Note: every value here is a machine-learned estimate of the named method's result; none was calculated or measured. Some random noise has been added.

Going by ML-estimated DFT-HSE06, the association energy for neutral pair from neutral constituents (energy released on pairing) for a N interstitial defect complexed with In at a substitutional site in Si-I should be 0.7 eV.
Using ML-estimated DFT-HSE06, we find that the pairing energy (neutral defects, > 0 is attractive) for Sn at a substitutional site next to Cu at a substitutional site in Ge is 0.1 eV.
Property: trapping energy (energy released when the neutral cluster binds one more neutral interstitial); system: the Mn interstitial bound to a monovacancy with one Sb substituted in its first shell in diamond-cubic Ge (Fd-3m); ML-estimated DFT-HSE06 value: 3.66 eV.
Density functional theory with ML-estimated DFT-HSE06 puts the complex binding energy (isolated defects minus complex) for neutral defects for interstitial Mn next to interstitial Pd in diamond cubic Si (Fd-3m) at 1.30 eV.
Note that the ML-estimated DFT-HSE06 binding energy (positive if they attract) (between neutral defects) for Ru on Ge's site next to Y on Ge's site in zinc-blende SiGe (F-43m, an ordered alloy) is about 1.00 eV.
Next is Sn on Ge's site next to Ti on Ge's site in diamond-cubic Ge (Fd-3m), where ML-estimated DFT-HSE06 puts the binding energy (positive if they attract) (between neutral defects) at 0.4 eV.
